Surrogate-model predictions

[surrogate r2SCAN+rVV10] orthorhombic Pd2B (010)/cubic YH2 (111): interface separation energy = 2.25 J m⁻²
[surrogate r2SCAN+rVV10] tetragonal AgAlSe2 (103)/orthorhombic CaSO4 (001): interface separation energy = 0.49 J m⁻²
[surrogate r2SCAN+rVV10] cubic Co2MnAl (100)/cubic MgO (100) (remark: this method failed a lab check: work of separation): interface separation energy = 1.88 J m⁻²
[surrogate r2SCAN+rVV10] trigonal Ta2N (10-10)/cubic Cu (110): interface separation energy = 3.3 J m⁻²
[surrogate r2SCAN+rVV10] hexagonal NbN (10-10)/monoclinic CuNbO3 (021) (remark: this method failed a lab check: work of separation): interface separation energy = 1.15 J m⁻²
[surrogate r2SCAN+rVV10] orthorhombic Ir2Si (010)/hexagonal MoP (10-11): interface separation energy = 4.12 J m⁻²
[surrogate r2SCAN+rVV10] P63/mmc Nb2AlC(10-10) on P42/mnm TiO2(100) (remark: this method failed a lab check: work of separation): interface separation energy = 1.45 J m⁻²
[surrogate r2SCAN+rVV10] rhombohedral As (0001)/tetragonal RuO2 (100): interface separation energy = 0.7 J m⁻²
[surrogate r2SCAN+rVV10] cubic KZnF3 (110)/tetragonal Cu2S (100): interface separation energy = 0.59 J m⁻²
[surrogate r2SCAN+rVV10] tetragonal SrGa4 (103)/hexagonal V2GaC (10-10): interface separation energy = 1.5 J m⁻²
[surrogate r2SCAN+rVV10] R-3m LaSb5O12(10-14) on Pm-3m CsBr(110): interface separation energy = 0.46 J m⁻²
[surrogate r2SCAN+rVV10] Ni (111)/Ta2C (0001) (remark: this method has passed no lab check, and failed one on pairs that react): work of interfacial separation per unit area = 5.62 J m⁻²
[surrogate r2SCAN+rVV10] cubic Li2Te (111)/cubic InP (111)A: interface separation energy = 0.66 J m⁻²
[surrogate r2SCAN+rVV10] orthorhombic W2C (101)/monoclinic Pt6Si5 (001): interface separation energy = 4.58 J m⁻²
[surrogate r2SCAN+rVV10] tetragonal MoO2 (100)/rhombohedral MoS2 (0001) (remark: this method failed a lab check: work of separation): interface separation energy = 0.27 J m⁻²
[surrogate r2SCAN+rVV10] cubic TiIr3 (111)/rhombohedral HgIn (10-14): interface separation energy = 2.58 J m⁻²
[surrogate r2SCAN+rVV10] orthorhombic IrGe (001)/hexagonal FeSn (10-10): interface separation energy = 2.45 J m⁻²
[surrogate r2SCAN+rVV10] cubic Mo (100)/monoclinic Sc2Si2O7 (010) (remark: this method failed a lab check: work of separation): interface separation energy = 1.89 J m⁻²
[surrogate r2SCAN+rVV10] orthorhombic NiB (111)/tetragonal Ga2Te5 (100) (remark: this method failed a lab check: work of separation): interface separation energy = 0.5 J m⁻²
[surrogate r2SCAN+rVV10] P63/mmc Tl(0001) on P63/mmc MgMoN2(0001) (remark: this method failed a lab check: work of separation): interface separation energy = 1.48 J m⁻²
[surrogate r2SCAN+rVV10] orthorhombic TiSi (210)/orthorhombic ZrO2 (100) (remark: this method failed a lab check: work of separation): interface separation energy = 1.91 J m⁻²
[surrogate r2SCAN+rVV10] tetragonal TiH2 (101)/tetragonal MgGeAs2 (110) (remark: this method failed a lab check: work of separation): interface separation energy = 1.2 J m⁻²
[surrogate r2SCAN+rVV10] P63/mmc Zr2InN(0001) on P4/nmm BiOI(001) (remark: this method failed a lab check: work of separation): interface separation energy = 0.92 J m⁻²
[surrogate r2SCAN+rVV10] orthorhombic CaAg (001)/orthorhombic TiB (101): interface separation energy = 2.49 J m⁻²
[surrogate r2SCAN+rVV10] Im-3m Nb(100) on Cmcm VB(010): interface separation energy = 5.02 J m⁻²
[surrogate r2SCAN+rVV10] Cr(110) on MgF2(101) (rutile structure) (remark: this method failed a lab check: a work of adhesion's change between two substrates): work of interfacial separation per unit area = 0.72 J m⁻²
[surrogate r2SCAN+rVV10] cubic Cr (100)/monoclinic MnPS3 (001) (remark: this method failed a lab check: work of separation): interface separation energy = 2.33 J m⁻²
[surrogate r2SCAN+rVV10] cubic Pt (111)/hexagonal BaAl2O4 (10-10) (remark: this method failed a lab check: work of separation): interface separation energy = 1.6 J m⁻²
[surrogate r2SCAN+rVV10] cubic Li (111)/cubic YH2 (111): interface separation energy = 0.89 J m⁻²
[surrogate r2SCAN+rVV10] Sr (001)/BaF2 (110) (remark: this method failed a lab check: a work of adhesion's change between two substrates): work of interfacial separation per unit area = 0.65 J m⁻²
[surrogate r2SCAN+rVV10] hexagonal Pt2Si3 (0001)/hexagonal Ho (0001): interface separation energy = 3.64 J m⁻²
[surrogate r2SCAN+rVV10] hexagonal PtSb (10-11)/tetragonal IrO2 (110): interface separation energy = 1.94 J m⁻²